Estimates, from a fitted model

Each compound, then its ML-estimated atomic volume Ω [Å³]
Cd2Cu2Se5Zr is 23
LiBS2O8 is 11.7
LiHg2IO2 is 20
SmSeO is 19.4
CrIn2AgS6 is 20
BaPdSClN is 22
Ba2ZnSi0.05Ge1.95O7 is 16.1
Pr3SmGeAs2O13 is 13.6
Fe0.6Mn2.4Ga0.95N0.94 is 11.8
Ba4TmCu3O9 (Pm-3n, no. 223) is 15.2
Tl2CoF6 is 16.0
Ba2SrZn3F15 is 13.7
Be2GeSiAs4 (I-4, no. 82) is 19.1
TaOsO4 is 11.1
BaCrSnTe3O12 is 14.1
GaHGe2O6 is 11.1